ML estimates for possibly hypothetical materials (not simulated directly)

| formula | symmetry | system | theory | remark | result |
|---|---|---|---|---|---|
| barium germanium silicon oxide glass (Ge/(Ba+Ge+Si) = 0.25, Si/(Ba+Ge+Si) = 0.23) | - | - | ML-r2SCAN+rVV10 | a learned potential made the glass | volumetric mass density 4.72 g/cm3 |
| cubic SrF2(110)/L-Mg2NF(001) interface | - | - | ML-r2SCAN+rVV10 | this method failed a lab check | separation work 0.76 J m⁻² |
| AgAuI6 | P312 | - | ML-DFT (r2SCAN) | - | static dielectric constant ε0 15.4 |
| CdCu2GeTe3S | Cm | interstitial F, in the growth that favours it most | ML-r2SCAN+rVV10 with HSE06 band edges | further charges may be stable | energy of defect formation with the Fermi level at the gap centre 1.03 eV |
| MoY2Ba3O9 | P-3m1 | antisite O on the Ba sublattice | ML-hybrid DFT (HSE06) | further charges may be stable | (+/0) defect level above the top of the valence band 1.16 eV |
| HfSe2S | P21/m | - | ML-r2SCAN, quasi-harmonic to first order | - | r2SCAN-calculated average linear thermal expansivity at T = 300 K 14.0 ppm/K |
| Pd(001)/TaN-terminated Ta2N(−12−11) (ε-Fe2N structure) | - | - | ML-r2SCAN+rVV10 | this method failed a lab check | ideal work of separation (W_sep) 4.64 J m⁻² |
| ReSr2O4 | Pbca | (001) surface | ML-DFT (r2SCAN) | - | E_vac − E_VBM 1.99 eV |
| germanium aluminum niobium oxide glass (Ge0.81Al0.15Nb0.04O1.945) | - | - | ML-r2SCAN+rVV10 | a learned potential made the glass | elastic modulus (E) 49.6 GPa |
| V3Al/amorphous HfO2 | - | - | ML-DFT (r2SCAN) | a learned potential made the glass; this method failed a lab check | effective work function (EWF) 3.71 eV |
| MgDy2S4 | C2/m | - | ML-r2SCAN and r2SCAN+rVV10 | - | electronic contribution to the dielectric constant 5.47 |
| Nb (niobium) | - | Al in dilute solid solution | ML-DFT (r2SCAN) | - | enthalpy of solution from the pure element -0.75 eV |
| non-crystalline Al-Zr-Ni-B (26 at.% Zr, 12 at.% Ni and 2 at.% B, balance Al) | - | - | ML-DFT (r2SCAN) | a learned potential made the glass | volumetric mass density 4.78 g/cm3 |
| monolayer ZrSe3 on Ag(111) | - | - | ML-r2SCAN+rVV10 with HSE06 band edges | this method failed a lab check | n-type Schottky barrier height 0.32 eV |
| orthorhombic BaI2(001) grown on cubic BaTe(100) | - | - | ML-r2SCAN+rVV10 with HSE06 band edges | - | valence band discontinuity ΔEv (positive if higher in BaI2) -1.14 eV |
| cubic Li2S(111) contacted by cubic Laves phase ScNi2(100) | - | - | ML-r2SCAN+rVV10 with HSE06 band edges | this method failed a lab check | n-type Schottky barrier height 0.97 eV |
| P63/mmc Hf(10-11) on P63/mmc WSe2(0001) | - | - | ML-r2SCAN+rVV10 with HSE06 band edges | this method failed a lab check | n-type Schottky barrier height 0.57 eV |
| Fe7ScN24 | P-1 | - | ML-DFT (r2SCAN) | - | K0 68 GPa |
| non-crystalline W-B-Ta-Si (25 at.% B, 10 at.% Ta and 6 at.% Si, balance W) | - | - | ML-DFT (r2SCAN) | a learned potential made the glass | volumetric mass density 15.95 g/cm3 |
| amorphous Fe70La22Si8 oxide | - | - | ML-r2SCAN+rVV10 | a learned potential made the glass | volumetric mass density 5.30 g/cm3 |
| Hf2Ga3/Si(001), with interfacial Ti | - | - | ML-r2SCAN with HSE06 band edges | this method failed a lab check | n-type Schottky barrier height 0.31 eV |
| MgCaSrP2 | Cmc2_1 | at 300 K | ML-r2SCAN+rVV10 | - | isotope-pure lattice thermal conductivity (LTC) 3.5 W/(m K) |
| Sb-S-Ge-Se glass (29 at.% S, 26 at.% Ge and 16 at.% Se, balance Sb) | - | - | ML-r2SCAN+rVV10 | a learned potential made the glass | energy of formation -0.11 eV per atom |
| Pr8Ge6Bi21 | R3 | - | ML-r2SCAN+rVV10 | - | formation enthalpy -0.49 eV per atom |